Machine-learning estimates, not calculations

We ran surrogate r²SCAN+rVV10 on La(111) in contact with Ti-terminated Ti$_{2}$SnC(0001) (211 MAX structure) (remark: this method has passed no lab check, and failed one on pairs that react) and found that its work of separation is 2.7 J/m².
We ran surrogate r²SCAN+rVV10 on a film of C40 NbGe$_{2}$(10$\bar{1}$0) on perovskite KTaO$_{3}$(110) (remark: this method failed a lab check: work of separation) and found that its work of separation is 1.6 J/m².
We ran surrogate r²SCAN+rVV10 on Fd-3m Fe3O4(100) on Fd-3m ZnGa2O4(100) (remark: this method failed a lab check: work of separation) and found that its work of separation is 2.4 J/m².
We ran surrogate r²SCAN+rVV10 on I4/mmm Tb2O2Te(103) on Cmcm DyCl3(010) and found that its work of separation is 0.8 J/m².